Surrogate-model predictions for materials that may not exist (not first-principles results)

ML-r²SCAN predicts that Li2AgO2 (Immm) has an effective mass (holes) of 2.10 mₑ.
ML-r²SCAN gives LiClPt2F6 (R3) an effective mass (holes) of 8.4 mₑ.